# Values estimated by a neural network for known or invented materials (not simulated directly)

According to ML-HSE, C12H18NaN5O3S [Pmn2_1] has a bandgap calculated with spin–orbit coupling (SOC) of 4.50 eV.